Predictions of a model fitted to DFT for known or invented materials (not simulated directly).

crystal, theory, interface energy per unit area [J/m²]
ZrZn₂ in contact with Ge(001), ML-r2SCAN, 0.23